formula & space group & method & remark & estimated bandgap [eV] \\
\hline
PtSnZn$_4$Ca$_3$ & C2/m, #12 & ML-DFT (r2SCAN) & - & 0.00 \\
YHoS$_3$ & Pnma, #62 & ML-r2SCAN+rVV10 & 4f levels left out & 1.81 \\
Hg$_3$In$_2$Ti$_2$Ta$_4$Zr & Cmm2, #35 & ML-r2SCAN+rVV10 & - & 0.00 \\
RhRuP & F$\bar{4}$3m, #216 & ML-DFT (r2SCAN) & - & 0.00 \\
Pt$_{14}$MoV$_3$Sc$_{14}$La$_7$ & R3, #146 & ML-DFT (r2SCAN) & - & 0.00 \\
Mg2NiMnO4 & Pbam & ML-r2SCAN+U & - & 2.48 \\
Pt$_{12}$Ir$_5$Ni$_5$Fe$_2$ & Cmmm, #65 & ML-DFT (r2SCAN) & - & 0.00 \\
ZrRhTe$_4$ & P2/c, #13 & ML-r2SCAN+rVV10 & - & 0.00 \\
RhPtAlO$_4$ & Imma, #74 & ML-DFT (r2SCAN) & - & 0.29 \\
RhPt$_3$Ir$_3$Fe$_4$Ba$_4$ & I4/mmm, #139 & ML-DFT (r2SCAN) & - & 0.00 \\
Sn$_2$SF$_8$ & P$\bar{1}$, #2 & ML-r2SCAN+U+rVV10 & - & 3.63 \\
Mn$_4$Li$_3$NaK$_3$Cl$_{17}$ & Imma, #74 & ML-r2SCAN+U+rVV10 & - & 0.00 \\
Mg3ZrIn8Sn4As16 & I-4m2 & ML-r2SCAN+rVV10 & - & 0.00 \\
Ti$_2$Fe$_5$Li$_4$O$_{12}$ & P2$_1$, #4 & ML-r2SCAN+U & - & 1.13 \\
AlTi$_4$SiBP & Pm, #6 & ML-r2SCAN+rVV10 & - & 0.00 \\
MgHfIr2 & P4/mmm & ML-DFT (r2SCAN) & - & 0.00 \\